Compound	Functional	Remark	CBM of the insulator relative to the semiconductor [eV]
amorphous Zr0.8Ba0.2Ti1.1Hf0.47 on Ge	ML-r2SCAN with hybrid band edges	a learned potential made the glass; this method failed a lab check	1.48